Calculated results with some random noise added

In2O3, Ti_In–V_In complex, q = -2, bixbyite
functional: approximate HSE06
remark: The lowest form's or the saddle's largest moves, in the smaller cell and then in HSE06, add up to over 0.8 Å, so HSE06's value is less sure
activation energy for migration (in all three dimensions): 2.62 eV

wurtzite ZnO in P63mc, Li in place of one Zn atom next to a missing Zn atom
functional: approximate HSE06
remark: Li_Zn–v_Zn(+1) can rearrange into a lower defect; a level of Li_Zn(0) may be missing; Li_Zn probably holds its hole too weakly here
binding energy (positive if they attract) (Li_Zn(0) + v_Zn(+1) → Li_Zn–v_Zn(+1)): 1.04 eV

monoclinic HfO2, aluminum substituting for hafnium next to substitutional barium on the hafnium sublattice
functional: approximate HSE06
remark: the host may rearrange around Al_Hf–Ba_Hf(0); the host may rearrange around Ba_Hf(0)
energy gain upon Al_Hf(0) + Ba_Hf(0) → Al_Hf–Ba_Hf(0): 1.84 eV

silicon, nearest-neighbor pair of a F atom at an interstitial site and a S atom occupying a Si site
functional: approximate HSE06
transition level for +1/0 relative to the VBM: 0.74 eV

beta-Ga2O3 in C2/m, Mg_Ga-H_i complex
functional: approximate HSE06
energy of the +1/0 transition above the valence band top: 0.1 eV

α-quartz SiO2, B_Si-Hf_Si complex
functional: approximate HSE06
energy released by the reaction B_Si(0) + Hf_Si(0) → B_Si–Hf_Si(0): 0.53 eV

Al2O3 in C2/m, Pt interstitial carrying total charge 0, θ-phase
functional: approximate HSE06
activation energy for migration (along [0 1 0]): 0.62 eV

wurtzite AlN, B on Al's site
functional: approximate HSE06
ε(+1/0) above the valence band maximum: 0.41 eV

WSe2, As interstitial, q = +1, bulk 2H, unpaired electrons: 2
functional: approximate r2SCAN
remark: r2SCAN's barrier changed by -0.17 eV from the smaller supercell to the larger, so it may not be converged in the cell's size
hopping barrier for long-range diffusion (within the (0 0 1) plane): 0 eV

diamond-cubic Ge, As_Ge-Sb_Ge complex
functional: approximate HSE06
charge-neutral pair binding energy: 0.25 eV

monoclinic ZrO2 in P21/c, F_O-F_i complex
functional: approximate HSE06
remark: F_O–F_i can rearrange into a lower defect
thermodynamic +1/0 level above the valence band: 0.59 eV

bixbyite Y2O3, Ge_Y-V_Y complex
functional: approximate HSE06
remark: the host may rearrange around Ge_Y–v_Y(+1)
charge transition level (+1/-2) below the conduction band minimum: 4.48 eV

zinc-blende BAs, complex of As on the B site and the B vacancy
functional: approximate HSE06
energy released by the reaction As_B(+2) + v_B(-1) → As_B–v_B(+1): 1.12 eV

wurtzite GaN, substitutional P on the N site adjacent to one In atom in place of a host Ga atom
functional: approximate HSE06
pair binding energy for a Fermi level at the valence band's top: -0.27 eV

GaP in F-43m, Na migration by the interstitial mechanism, zinc-blende, charge +1
functional: approximate r2SCAN
migration barrier (in all three dimensions): 1.13 eV

hafnon, HfSiO4, Al_Si-H_i complex
functional: approximate HSE06
binding energy when E_F lies at mid-gap: 0.75 eV